According to ML-DFT (r2SCAN), PtPd3Mn4 (I4/mmm) (remark: probably metallic, and in good metals electrons carry most of the heat) has a κ_min of 0.96 W/(m K). At the ML-r2SCAN+rVV10 level, CuMgLaTe3As4S6 (P2_1/m) shows a κ_min of 0.514 W/(m K).